* orthorhombic GeO [P2₁2₁2₁]: ML-r2SCAN phonon contribution to the Helmholtz free energy (T = 50 K) 53.0 meV/atom